Machine-learned estimates follow: all values approximate what the named method would give, and none is a calculation or measurement. Some random noise has been added.

With the ML-predicted HSE06 functional, the pair dissociation energy (energy needed to split the neutral pair into isolated neutral defects) for an interstitial Zr atom next to the Mo_Ga substitutional defect in In0.5Ga0.5As, with In and Ga in alternate (001) planes (the real alloy is mostly random) works out to 1.20 eV.
ML-predicted HSE06 | a defect pair in zinc-blende ZnS with C occupying one S site next to the Pd interstitial | neutral-pair binding energy | about 3.3 eV
Note that the ML-predicted HSE06 pair binding strength (energy by which the neutral pair lies below its separate neutral constituents) for Ta at an interstitial site adjacent to the Sc interstitial in HfO2 (P21/c) is -0.81 eV.
The ML-predicted HSE06 functional places the binding energy (neutral pair relative to its separate neutral parts, positive if bound) for a defect pair in Si2N2O with the Co_Si substitutional defect next to interstitial F at 2.3 eV.
Density functional theory with ML-predicted HSE06 puts the neutral complex binding energy for a complex of one Pt atom in place of a host Al atom and B substituting for La at nearest-neighbour separation in rhombohedral LaAlO3 at 0.3 eV.
If ML-predicted HSE06 is used for the Mg_W substitutional defect and As occupying one S site in adjacent positions in the bulk 2H-WS2 lattice, the resulting pair binding strength (energy by which the neutral pair lies below its separate neutral constituents) is 0.55 eV.
Turning to the Co adatom with an adsorbed Ti atom as its nearest neighbour in monolayer MoTe2, the ML-predicted HSE06 neutral-pair binding energy amounts to 0.9 eV.
For As occupying one O site adjacent to Mo at a site normally held by Hf in monoclinic HfO2, the neutral binding energy (referenced to the two isolated neutral defects, positive if pairing is favoured) expected from ML-predicted HSE06 is about 2.05 eV.
[ML-predicted HSE06] The defect-pair binding energy for a pair of adjacent defects in SnO2 comprising a single C atom replacing O and the Zn_Sn substitutional defect (remark: all defects neutral) is 1.4 eV.
The value we adopt for the ML-predicted HSE06 pair binding strength (energy by which the neutral pair lies below its separate neutral constituents) of one C atom in place of a host S atom paired with the Cr_i defect at nearest-neighbour distance in zinc-blende ZnS is 4.95 eV.
